Estimates from a network trained on simulations (not simulated directly).

We ran ML-r²SCAN on the InAlP$_{2}$(001)/Ca$_{5}$Au$_{2}$ interface and found that its interfacial energy γ is -1.25 J m-2. We ran ML-r²SCAN on the diamond(111)/Re$_{2}$P interface and found that its interfacial energy γ is 3.47 J m-2. When the Cd$_{2}$SeTe(110)/Mo$_{8}$P$_{5}$ interface is calculated with ML-r²SCAN, the interfacial energy γ is 1.24 J m-2. When CoGa on GaAs(001) is calculated with ML-r²SCAN, the interfacial energy γ is 0.97 J m-2. We ran ML-r²SCAN on the diamond(111)/palladium interface and found that its interfacial energy γ is 3.35 J m-2. We ran ML-r²SCAN on the gallium phosphide (110)/VRh interface and found that its interfacial energy γ is 0.27 J m-2. When the InGaP$_{2}$(001)/Ag$_{3}$Sn interface is calculated with ML-r²SCAN, the interfacial energy γ is 0.60 J m-2. When the AlGaN$_{2}$(0001)/Rh$_{2}$Si interface is calculated with ML-r²SCAN, the interfacial energy γ is 1.83 J m-2. We ran ML-r²SCAN on ScCu2Ga on CdS(10-10) and found that its interfacial energy γ is -1.05 J m-2. We ran ML-r²SCAN on the β-Ga$_{2}$O$_{3}$(-201)/calcium monosilicide interface and found that its interfacial energy γ is -3.98 J m-2. We ran ML-r²SCAN on the c-BN(001)/LaOs$_{2}$ interface and found that its interfacial energy γ is 2.83 J m-2. We ran ML-r²SCAN on the indium phosphide (110)/Nb$_{4}$N$_{5}$ interface and found that its interfacial energy γ is 1.64 J m-2.